# Approximate values from a learned model for real and hypothetical materials

We ran ML-r2SCAN+rVV10 on the SbS$_{2}$ bilayer (remark: this method failed a lab check) and found that its reversible work of separation per unit interface area is 0.318 J/m². When the CaPS$_{3}$ bilayer is calculated with ML-r2SCAN+rVV10 (remark: this method failed a lab check), the reversible work of separation per unit interface area is 0.203 J/m². When the ZrTeSe bilayer is calculated with ML-r2SCAN+rVV10 (remark: this method failed a lab check), the reversible work of separation per unit interface area is 0.295 J/m². We ran ML-r2SCAN+rVV10 on the HfGeSe bilayer (remark: this method failed a lab check) and found that its reversible work of separation per unit interface area is 0.443 J/m². When the GaSe$_{3}$ bilayer is calculated with ML-r2SCAN+rVV10 (remark: this method failed a lab check), the reversible work of separation per unit interface area is 0.290 J/m². We ran ML-r2SCAN+rVV10 on the Pt$_{2}$Te$_{3}$O$_{10}$ bilayer (remark: this method failed a lab check) and found that its reversible work of separation per unit interface area is 0.560 J/m². When the LiB(OH)$_{4}$ bilayer is calculated with ML-r2SCAN+rVV10 (remark: this method failed a lab check), the reversible work of separation per unit interface area is 0.574 J/m². When the Mn$_{2}$C$_{2}$S$_{5}$ bilayer is calculated with ML-r2SCAN+rVV10 (remark: this method failed a lab check), the reversible work of separation per unit interface area is 0.285 J/m². We ran ML-r2SCAN+rVV10 on bilayer ThNI (remark: this method failed a lab check) and found that its reversible work of separation per unit interface area is 0.277 J/m². We ran ML-r2SCAN+rVV10 on the VZr$_{2}$Te$_{3}$ bilayer (remark: this method failed a lab check) and found that its reversible work of separation per unit interface area is 0.394 J/m². We ran ML-r2SCAN+rVV10 on the NiC$_{4}$N$_{2}$H$_{8}$O$_{4}$ bilayer (remark: this method failed a lab check) and found that its reversible work of separation per unit interface area is 0.549 J/m². We ran ML-r2SCAN+rVV10 on the SnNO$_{3}$F bilayer (remark: this method failed a lab check) and found that its reversible work of separation per unit interface area is 0.390 J/m².